Please note that all values here are machine-learned estimates of the indicated method's results, not actual calculations or measurements. Some random noise has been added.

With the ML-estimated r²SCAN functional, the relaxed interfacial work of separation for the molybdenum(110)-on-polar orthorhombic hafnia-structured zirconia(210) interface carrying 12.1 atoms/nm² of Si (remark: not checked against measurements) works out to about 0.79 J m-2.
In the ML-estimated r2SCAN+rVV10 description of a layer of platinum(111) on a substrate of dinickel boride (101) with 1.3e15 H atoms per square centimetre sandwiched between them (remark: this method has passed no lab check, and failed one on pairs that react), the relaxed work of adhesion is 2.93 J m-2.
Our ML-estimated r²SCAN estimate of the relaxed work of separation (cost per unit area of detaching the film, with the impurity on the more favourable face) for cobalt(0001) on lanthanum oxyorthosilicate (100) with a sheet density of 5.7e14 F atoms per cm² between them (remark: not checked against measurements) is about 0.7 J m-2.
Question: For the copper(001)-on-tin monoxide (001) interface carrying 0.56 ML of Si (remark: not checked against measurements), what is the separation energy per unit area (after relaxation, impurity kept on the side that minimizes the energy) in ML-estimated r²SCAN? Answer: about 0.3 J m-2.
Property: relaxed separation work; system: lanthanum(111) on hafnium carbide (001) with 11.7 S atoms per square nanometre between them (remark: not checked against measurements); ML-estimated r²SCAN value: about 0.05 J m-2.
The entry for the iridium(001)/tantalum pentoxide (110) boundary decorated with 1.4e15 O atoms per square centimetre (remark: not checked against measurements) records the ML-estimated r²SCAN relaxed work of separation (cost per unit area of detaching the film, with the impurity on the more favourable face) as 0.3 J m-2.
The ML-estimated r2SCAN+rVV10 number for the relaxed separation energy per unit area of calcium fluoride (111) coated with cobalt(0001), with 1.0e15 atoms/cm² of C at the boundary (remark: this method failed a lab check: a work of adhesion's change between two substrates) is about 0.48 J m-2.
The ML-estimated r²SCAN result for the relaxed adhesion energy (work per area to split the interface, minimized over which surface keeps the impurity) of Al2SiO5(001) covered first with F at 12.3 atoms per nm² and then with ruthenium(0001) (remark: not checked against measurements) is 0.6 J m-2.
In the ML-estimated r2SCAN+rVV10 description of a layer of rhodium(111) on a substrate of Ti-terminated titanium silicon carbide (0001) with 12.3 H atoms per square nanometre sandwiched between them (remark: this method has passed no lab check, and failed one on pairs that react), the separation energy per unit area (after relaxation, impurity kept on the side that minimizes the energy) is 3.00 J m-2.
With exchange and correlation described by ML-estimated r²SCAN, the relaxed work of separation (cost per unit area of detaching the film, with the impurity on the more favourable face) for the vanadium(110)/tellurium dioxide (101) interface with Mg at 2/3 monolayer coverage (remark: not checked against measurements) is 2.3 J m-2.
System: the antimony(0001)/Ta-terminated ditantalum nitride (0001) boundary decorated with N impurities at 9.0e14 cm⁻² (remark: not checked against measurements); functional: ML-estimated r²SCAN; work of separation after relaxation: about 0.1 J m-2.
ML-estimated r²SCAN puts the interfacial work of separation (both surfaces relaxed, impurity retained by the one that binds it more strongly) for bismuth(0001) on polar orthorhombic hafnia-structured hafnium oxide (110) with C at a coverage of 0.88 ML between them (remark: not checked against measurements) at 0.07 J m-2.
The predicted relaxed separation energy per unit area for gallium(010) on cobalt monosilicide (001) with F at 1/2 monolayer coverage where the two meet (remark: not checked against measurements), using ML-estimated r²SCAN, is 1.5 J m-2.
